{"formula": "intermetallic Ni3Ti2Ga3(11-22)", "sg": "P63/mcm, No. 193", "xc": "ML-r2SCAN", "vacuum work function [eV]": 4.30}